However they are worded, all statements below give machine-learned estimates of the named method's results, not calculations or measurements. Some random noise has been added.

Surrogate DFT-r2SCAN relaxed separation energy per unit area for Ti-ended Ti5Si3(0001) (Mn5Si3 type) coated with Cr(110), with an amount of H equivalent to 0.18 ML at the boundary (remark: not checked against measurements): 3.50 J/m².
Surrogate r²SCAN+rVV10 predicts the relaxed work of separation (cost per unit area of detaching the film, with the impurity on the more favourable face) for CuZn(110) on Ni2Si(210) (Co2Si type) with F at an areal density of 8.9 nm^-2 between them (remark: this method has passed no lab check, and failed one on pairs that react) to be 1.3 J/m².
This section concerns an extra vanadium atom between lattice sites sitting between the Nb3Ga2 film and the Si(110) surface (remark: an idealized interface), whose segregation energy (negative when the best interface site is more stable than a site inside the semiconductor) in surrogate DFT-r2SCAN is about -2.8 eV.
Surrogate r²SCAN+rVV10 puts the work of separation for In(101) on VN(001) (rock salt type) with 0.93 ML of Zr between them (remark: this method has passed no lab check, and failed one on pairs that react) at 2.8 J/m².
